ML estimates.

Compound & Symmetry & Case & Method & Remark & Result \\
\hline
HfMoN$_{2}$ & #62 & - & ML-DFT-r2SCAN & - & width of hyperbolic range 0.000 eV \\
Hf$_{3}$Rh & #71 & - & ML-DFT-r2SCAN & - & states at the Fermi level 0.84 per eV per atom \\
Sc$_{6}$Y$_{5}$In & #71 & - & ML-DFT-r2SCAN & - & elastic constant (C12) 32 GPa \\
SrMg3Ge2 & C2/m & - & ML-DFT-r2SCAN & - & universal anisotropy index 0.35 \\
BaCaCr(PO$_{4}$)$_{2}$ & #2 & - & ML-r²SCAN+U shifted to the HSE06 gap & - & refractive index at 589 nm 1.71 \\
Sr3Ta6Si4O26 & P-62m & - & ML-DFT-r2SCAN & - & hole Frohlich coupling 11.7 \\
Sc$_{3}$Ge$_{3}$Ru$_{2}$RhAu$_{2}$ & #217 & - & ML-DFT-r2SCAN & - & interband ε2 (2 eV) 19.4 \\
Pb(N$_{3}$)I & #11 & - & ML-DFT-r2SCAN & - & highest phonon frequency 2118 cm-1 \\
ZrN$_{2}$O$_{5}$ & #12 & - & ML-r²SCAN+rVV10 & - & magnetic moment 0.000 μB per atom \\
Sm3AsS3 & R3c & - & ML-r²SCAN+rVV10 & 4f levels left out & predicted gap slope with log volume 2.27 eV \\
CoSnGe & P4/nmm & - & ML-DFT-r2SCAN & - & unscreened plasma energy of free electrons 4.67 eV \\
Ca2CdGeTe4 & I-42m & at 300 K & ML-r²SCAN+rVV10 & - & median speed (heat carriers) 1.43 km/s \\
Rb$_{3}$Rh$_{2}$I$_{9}$ & #36 & - & ML-r²SCAN+rVV10 & - & hole mass (along c) 3.1 m_e \\
CaAu$_{2}$InGe & #129 & - & ML-DFT-r2SCAN & - & reflectance (dip in reflectance) 47.2 % \\
Ba$_{2}$Ag$_{3}$Pt$_{4}$Ga & #115 & - & ML-DFT-r2SCAN & - & permittivity at 633 nm (ε1) -0.7 \\
TaAu$_{6}$Sc & #123 & - & ML-DFT-r2SCAN & - & lowest plasma frequency 3.84 eV \\
Y$_{4}$SbAsS$_{2}$ & #10 & - & ML-DFT-r2SCAN & - & elastic constant (C12) 42 GPa \\
Pt$_{3}$Sn(111) on a NaTaO$_{3}$(010) (orthorhombic perovskite type) substrate & - & - & ML-r²SCAN+rVV10 & this method failed a lab check & work of adhesion (at most twice the metal's surface energy) 0.63 J/m² \\
Ca$_{2}$LaGaTe$_{5}$ & #2 & - & ML-r²SCAN+rVV10 & - & volume 33.4 Å³ per atom \\
PdB & #141 & - & ML-DFT-r2SCAN & - & highest phonon frequency 751 cm-1 \\
layered perovskite K$_{2}$MgF$_{4}$ & - & - & ML-r²SCAN shifted to the HSE06 gap & - & refractive index at 589 nm 1.39 \\
Na$_{5}$Nd$_{42}$Sn$_{2}$P$_{14}$Rh$_{7}$ & #12 & - & ML-r²SCAN+rVV10 & - & density 6.10 g/cm³ \\
Zr6RuBi2 & P-62m & - & ML-DFT-r2SCAN & - & resistivity times mean free path along best axis 8.9 ×10⁻¹⁶ Ω m² \\
Sr$_{4}$Ca$_{2}$V$_{6}$O$_{21}$ & #166 & - & ML-DFT-r2SCAN & - & mean sound speed 3.35 km/s \\